Compound & Space group & Functional & Wavelength of the dip in reflectivity [nm] \\
\hline
Ca4Rh7Se6 & Im-3m & ML-r2SCAN & 465 \\
hexagonal ordered Ta0.5Nb0.5S2 & #187 & ML-r2SCAN+rVV10 & 580 \\
tetragonal Zr6CoPb2 & #135 & ML-r2SCAN & 466 \\
tetragonal ZnMnPt6 & #123 & ML-r2SCAN & 609 \\
hexagonal Sr2ZnTa & #189 & ML-r2SCAN & 518 \\
orthorhombic Ba3Ag3Zn & #63 & ML-r2SCAN & 475 \\
SbIr2 & Pnma & ML-r2SCAN & 559 \\
monoclinic ScAl4InFe2C4 & #8 & ML-r2SCAN & 503 \\